Ba2Mg(BO3)2 in #166, N_O / ML-DD-RSH-CAM (remark: further charges may be stable) / transition level above valence band (0/-1) 4.17 eV
Ti3Pt/β-Ga2O3(001) metal-semiconductor junction / ML-DFT (r2SCAN) / interface energy -3.09 J/m²
PdMo6(10-14) surface in #166 / ML-DFT (r2SCAN) / work function 4.15 eV
PdSn in #194, interchange of one Pd atom and one Sn atom, charge: 0 / ML-DFT (r2SCAN) / energy to exchange two nearby atoms 2.41 eV
Sr2CeCu2S3O2 in C2/m / ML-DFT (r2SCAN) (remark: without LO-TO splitting) / highest zone-center phonon frequency 528 cm-1
Y3MgAg4(100) surface in #123 / ML-DFT (PBEsol) / surface energy 1.21 J/m2
amorphous Se41Te32Ge27 / ML-r2SCAN+rVV10 (remark: a learned potential made the glass) / density 4.73 g/cm³
AlVCo6Ni2Ge6 in #12 / ML-DFT (r2SCAN) / bulk modulus 174 GPa
ZnAl2SnO5 in P-3, Sn and Al on each other's sites, charge: 0 / ML-DFT (r2SCAN) / energy to exchange two nearby atoms 2.13 eV
Im-3m Cr(100) on I41/a CaZnF4(001) / ML-r2SCAN+rVV10 with HSE06 band edges (remark: this method failed a lab check) / electron barrier 1.50 eV
PtZn on In2AsP(001) / ML-DFT (r2SCAN) / interface energy 0.81 J/m²
Ti2GeWN6 in #9 / ML-DD-RSH-CAM / predicted band gap 1.99 eV
I-42d CuAlTe2(001)/C2/c SrAl4O7(100) / ML-r2SCAN+rVV10 (remark: this method failed a lab check) / work of separation 0.30 J/m²
WB2/BeTe(110) metal-semiconductor junction / ML-DFT (r2SCAN) / interface energy 1.98 J/m²
MgMn4AuC2 in #162 / ML-DFT (r2SCAN) / plasma energy in r2SCAN 2.48 eV
Cd(0001)/Hf-ended aluminium diboride-structured HfB2(0001) stack / ML-r2SCAN+rVV10 (remark: this method failed a lab check) / work of separation 2.83 J/m²